Estimates for ideal, clean interfaces

ML-predicted r2SCAN+rVV10 gives the Cmcm TaB(010)/I4̄2d CuBSe₂(101) interface (remark: this method failed a lab check: work of separation) an ideal work of separation (W_sep) of 3.1 J m⁻². ML-predicted r2SCAN+rVV10 gives the P4₁32 Ta₃Al₂C(110)/P6/mmm YSi₂(112̄0) interface an ideal work of separation (W_sep) of 2.9 J m⁻². ML-predicted r2SCAN+rVV10 predicts that Cd(0001) on Al2O3(0001) (corundum structure) (remark: this method failed a lab check: a work of adhesion's change between two substrates) has a separation work of 0.6 J m⁻². ML-predicted r2SCAN+rVV10 predicts that the Pm3̄m TiRu(100)/Im3̄m Ta(111) interface has an ideal work of separation (W_sep) of 5.1 J m⁻². ML-predicted r2SCAN+rVV10 gives the Pnma NdGaO₃(100)/Pbca HfO₂(010) interface an ideal work of separation (W_sep) of 2.6 J m⁻². ML-predicted r2SCAN+rVV10 predicts that the Fm3̄m Cu(110)/P6₃/mmc MnSb(101̄1) interface has an ideal work of separation (W_sep) of 2.4 J m⁻². ML-predicted r2SCAN+rVV10 predicts that the P4/nmm LaOF(001)/Pnnm FeSe₂(101) interface has an ideal work of separation (W_sep) of 1.1 J m⁻². ML-predicted r2SCAN+rVV10 gives the Pm3̄m TbHg(100)/P3̄m1 La₂O₃(011̄1) interface (remark: this method failed a lab check: work of separation) an ideal work of separation (W_sep) of 1.5 J m⁻². ML-predicted r2SCAN+rVV10 gives the Cmcm TaB(010)/Fm3̄m CoSi₂(110) interface an ideal work of separation (W_sep) of 4.9 J m⁻². ML-predicted r2SCAN+rVV10 predicts that P4/mbm V3B2(201) on P63/mmc AuSn(10-10) has an ideal work of separation (W_sep) of 2.6 J m⁻². ML-predicted r2SCAN+rVV10 predicts that the P3̄m1 Sm₂O₂Se(011̄1)/I4₁/a SrMoO₄(001) interface has an ideal work of separation (W_sep) of 0.8 J m⁻². ML-predicted r2SCAN+rVV10 predicts that F-43m CdSe(110) on Cc Cu2GeS3(010) has an ideal work of separation (W_sep) of 0.4 J m⁻². ML-predicted r2SCAN+rVV10 gives the Pmmn Cu₃Al(021)/I4̄2d MgSiAs₂(110) interface (remark: this method failed a lab check: work of separation) an ideal work of separation (W_sep) of 1.6 J m⁻². ML-predicted r2SCAN+rVV10 gives the P6/mmm YbSi₂(101̄1)/C2/m Pt₃Si(111̄) interface an ideal work of separation (W_sep) of 3 J m⁻². ML-predicted r2SCAN+rVV10 predicts that the Fm3̄m Cu(111)/Pnma Ni₂Ge(101) interface has an ideal work of separation (W_sep) of 3.1 J m⁻². ML-predicted r2SCAN+rVV10 gives the I4/mcm Nb₅Si₃(101)/Pbcn MgNb₂O₆(100) interface (remark: this method failed a lab check: work of separation) an ideal work of separation (W_sep) of 2 J m⁻².